ML-DFT-r2SCAN gives Hf8SiAg2PAu2C2 (P4mm, no. 99) a CIE L* of 75.5.
ML-DFT-r2SCAN gives Al2Ag2Sr (I4/mmm, no. 139) a CIE L* of 87.5.
ML-DFT-r2SCAN gives Ga7Zn2Mg (Cmmm, no. 65) a CIE L* of 91.2.
ML-DFT-r2SCAN predicts that BiAg2Ni9 (P4/mmm, no. 123) has a CIE L* of 83.2.
ML-r2SCAN+U predicts that BaScNi2Se5 (P3) has a CIE L* of 62.9.
ML-r2SCAN+rVV10 predicts that Y5GeSe4 (R3c) has a CIE L* of 55.0.
ML-DFT-r2SCAN gives Pt5Pd4Ga7K (P-3m1, no. 164) a CIE L* of 79.2.
ML-DFT-r2SCAN gives In2Hf5 (C2/m, no. 12) a CIE L* of 77.9.
ML-DFT-r2SCAN gives CaRh6SiNi3 (P-6m2, no. 187) a CIE L* of 84.1.
ML-DFT-r2SCAN predicts that InAu8Nb4 (R-3m, no. 166) has a CIE L* of 79.2.
ML-DFT-r2SCAN predicts that Y2Ru5SiV2 (P4/mbm, no. 127) has a CIE L* of 80.8.
ML-DFT-r2SCAN gives Ta12Sb3Al (P4/mmm, no. 123) a CIE L* of 79.1.
ML-DFT-r2SCAN gives Zn2Cu2Ba (P4/nmm, no. 129) a CIE L* of 85.6.
ML-DFT-r2SCAN predicts that V6AlC3 (P21/m) has a CIE L* of 77.9.
ML-DFT-r2SCAN gives Mo12GaTbO16 (R-3, no. 148) a CIE L* of 67.8.
ML-DFT-r2SCAN gives Au2Ca3Sr4 (C2/m, no. 12) a CIE L* of 86.2.
ML-DFT-r2SCAN predicts that Zn8Mg3Sc (R3m, no. 160) has a CIE L* of 87.0.
ML-DFT-r2SCAN gives Sn8ZnLa2 (P4/mmm, no. 123) a CIE L* of 87.8.
ML-DFT-r2SCAN gives Ga6Co4K (P4/mmm, no. 123) a CIE L* of 73.8.
ML-DFT-r2SCAN predicts that Sr3Zn2In (P4/mmm) has a CIE L* of 83.1.
ML-DFT-r2SCAN gives RhNb6Ti (Cmmm, no. 65) a CIE L* of 84.3.
ML-DFT-r2SCAN gives SnIn3Ir (C2/m, no. 12) a CIE L* of 81.7.
ML-DFT-r2SCAN gives Sc2Ti2S3N (R-3m) a CIE L* of 73.8.
ML-DFT-r2SCAN predicts that In8Zn3Ge3 (C2/m, no. 12) has a CIE L* of 92.5.